Predictions of a model fitted to DFT for real and hypothetical materials (not calculations):

ML-r2SCAN meta-GGA gives C14H21NO4 (P-1) a bulk modulus of 11.6 GPa.